| compound | method | remark | hole barrier from the first layer into the second [eV] |
|---|---|---|---|
| Ba<sub>0.5</sub>Ca<sub>0.5</sub>GeO<sub>3</sub>/NaSbO<sub>3</sub> (substrate: SrTiO<sub>3</sub>(001)) | an ML model of a dielectric-dependent hybrid+SOC | this method failed a lab check | 0.95 |
| NaTaO3/BaSnO3 on LaAlO3(001) | an ML model of a dielectric-dependent hybrid+SOC | this method failed a lab check | 0.09 |